Rough figures, taken from calculations and perturbed at random.

In this work, the conduction band lineup (WSeTe measured from HfSe$_{2}$) for a vertical WSeTe/HfSe$_{2}$ heterostructure of monolayers (remark: unreliable, as it has next to no gap) at the approximate r²SCAN+rVV10 with HSE06 band edges level is 1.14 eV.
Applied to SiH on Cu2WS4, approximate r²SCAN+rVV10 with HSE06 band edges gives the conduction band lineup (SiH measured from Cu$_{2}$WS$_{4}$) as 1.48 eV.
For a vertical BiOCl/HfSe$_{3}$ heterostructure of monolayers, the approximate r²SCAN+rVV10 with HSE06 band edges conduction band lineup (BiOCl measured from HfSe$_{3}$) is 0.3 eV.
The conduction band lineup (MoSeS measured from Bi$_{2}$Te$_{3}$) obtained with approximate r²SCAN+rVV10 with HSE06 band edges for MoSeS on Bi2Te3 is about 1.14 eV.
Entry for a vertical HfSeS/WSeS heterostructure of monolayers: approximate r²SCAN+rVV10 with HSE06 band edges conduction band lineup (HfSeS measured from WSeS) = about -0.4 eV.
